crystal	space group	case	theory	energy cost of swapping two nearby atoms [eV]
Gd6Sc4Pb5O20	No. 227	Pb_Gd–Gd_Pb double antisite, charge: 0	ML-r2SCAN+U	0.71
HfTiP	No. 189	Hf_P–P_Hf double antisite, charge: 0	ML-r2SCAN	4.40
TlScS3	No. 62	Tl_Sc–Sc_Tl double antisite, charge: 0	ML-r2SCAN	1.29
Pt9Si	C2/m	Pt and Si on each other's sites, charge: 0	ML-r2SCAN	0.72
TiCu	No. 51	Cu_Ti–Ti_Cu double antisite, charge: 0	ML-r2SCAN	0.96
Th2Se5	No. 60	Se_Th–Th_Se double antisite, charge: 0	ML-r2SCAN+rVV10	5.11
HgZnSeS	R3m	Hg and Se on each other's sites, charge: 0	ML-r2SCAN	2.36
Mg2InSbN4	No. 31	In_Mg–Mg_In double antisite, charge: 0	ML-r2SCAN	0.26